formula, space group, case, method, remark, result
LaYScAlO6, #4, Cl on the O site, "an ML model of the study of a defect (r2SCAN, against HSE06's band edges)", further charges may be stable, "defect's formation energy in mid-gap, under the growth that favours it 1.75 eV"
BeZrF6, #67, "antisite Zr on the Be sublattice, growth conditions most conducive to defect formation", ML-r2SCAN with HSE06 band edges, further charges may be stable, formation energy with Fermi level in mid gap -1.62 eV
Ba2YSbO6, Fm-3m, "Cl on O's site, in the growth that favours it most", ML-r2SCAN with HSE06 band edges, further charges may be stable, formation energy with Fermi level in mid gap 2.55 eV
ZrSiO4 (zirconium silicate), #88, "Mn on the Zr site, growth conditions most conducive to defect formation", ML-r2SCAN with HSE06 band edges, further charges may be stable, formation energy with Fermi level in mid gap 1.26 eV
Ca4ZrN4, #2, "Ta on the Ca site, growth conditions most conducive to defect formation", ML-r2SCAN with HSE06 band edges, further charges may be stable, formation energy with Fermi level in mid gap -0.27 eV
Ca4Nb2O9, P-3c1, "Nb on Ca's site, in the growth that favours it most", ML-r2SCAN with HSE06 band edges, further charges may be stable, formation energy with Fermi level in mid gap -1.67 eV
α-lanthanum sulfide, -, "interstitial S, growth conditions most conducive to defect formation", ML-r2SCAN+rVV10 with HSE06 band edges, further charges may be stable, formation energy with Fermi level in mid gap 1.46 eV
LiCrHfSe4, P2/m, "Cr vacancy, in the growth that favours it most", ML-r2SCAN with HSE06 band edges, further charges may be stable, formation energy with Fermi level in mid gap 1.66 eV